Estimated by a model fitted to DFT

crystal, symmetry, system, method, result
β-Ga2O3, C2/m, substitutional Be on the Ga site and Cu at an interstitial site side by side, ML-predicted HSE06, "energy lowering upon pairing, Be_Ga(-1) + Cu_i(+2) → Be_Ga–Cu_i(+1) 1.72 eV"
wurtzite ZnO, P63mc, complex of silver replacing a zinc atom and zirconium at a zinc site, surrogate HSE06, binding energy evaluated at the conduction band's bottom 1.06 eV